According to ML-r²SCAN+rVV10, amorphous Ge29Sb9Se62 (remark: a learned potential made the glass) has a mean coordination number ⟨r⟩ of 3.